compound	theory	remark	work of separation per unit area [J m-2]
Y2BiO2(001) with a tetragonal YSi2(001) overlayer	ML-r²SCAN+rVV10	this method failed a lab check	2.45
CaZn2As2(0001) with a rhombohedral GeTe(11-20) overlayer, coincidence cell 2	ML-r²SCAN+rVV10	this method failed a lab check	0.54
SiGe(110) with a cubic CdS(110) overlayer	ML-r²SCAN+rVV10	this method failed a lab check	1.66
BaZnOS(110) with a Zr(10-11) overlayer, coincidence cell 3	ML-r²SCAN+rVV10	this method failed a lab check	2.80
CuAlTe2(001) with a ScB2(10-11) overlayer	ML-r²SCAN+rVV10	this method failed a lab check	1.51
AlGaAs2(112) [zincblende (110)] with a WC(10-11) overlayer	ML-r²SCAN+rVV10	this method failed a lab check	2.34
CuS(0001) with a Ru(0001) overlayer	ML-r²SCAN+rVV10	this method failed a lab check	2.88
RbTbS2(10-14) with a Sn(100) overlayer, coincidence cell 2	ML-r²SCAN+rVV10	this method failed a lab check	0.50